Estimated by a model fitted to DFT

Formula & Method & Remark & W$_{sep}$ [J/m2] \\
\hline
Pm-3m RuAl(111) on P6/mmm AlB2(0001) & ML-estimated r2SCAN+rVV10 & - & 5.1 \\
film of wurtzite-stannite Cu$_{2}$HgSiS$_{4}$(010) on monoclinic arsenic telluride (001) & ML-estimated r2SCAN+rVV10 & - & 0.3 \\
film of tetragonal tungsten disilicide (110) on cubic Pd$_{3}$Sn(100) & ML-estimated r2SCAN+rVV10 & - & 4.1 \\
film of L12 VRh$_{3}$(111) on α-Li$_{2}$O(111) & ML-estimated r2SCAN+rVV10 & this method failed a lab check: work of separation & 0.9 \\
film of trigonal Sb$_{2}$Te(0001) on cubic TiIr$_{3}$(110) & ML-estimated r2SCAN+rVV10 & - & 3.1 \\
rhenium(0001)/lanthanum oxide (0001) stack & ML-estimated r2SCAN+rVV10 & this method failed a lab check: a work of adhesion's change between two substrates & 1.4 \\
film of face-centered cubic platinum(100) on CaFe2O4-type strontium yttrium oxide (001) & ML-estimated r2SCAN+rVV10 & this method failed a lab check: work of separation & 1.8 \\
Li(110) on B-ended NbB2(0001) (aluminium diboride structure) & ML-estimated r2SCAN+rVV10 & this method has passed no lab check, and failed one on pairs that react & 3.8 \\
P6/mmm La10Si8O3(10-10) on P63/mmc Cr2AlC(0001) & ML-estimated r2SCAN+rVV10 & - & 3.1 \\
film of L12 PaIr$_{3}$(111) on silica(101) (P4$_{1}$2$_{1}$2) & ML-estimated r2SCAN+rVV10 & this method failed a lab check: work of separation & 2.9 \\
film of tetragonal NbPd$_{3}$(112) on cubic LaRh$_{2}$(110) & ML-estimated r2SCAN+rVV10 & - & 3.4 \\
film of B2 HoHg(111) on rhombohedral MgAl$_{2}$Se$_{4}$(0001) & ML-estimated r2SCAN+rVV10 & this method failed a lab check: work of separation & 0.9 \\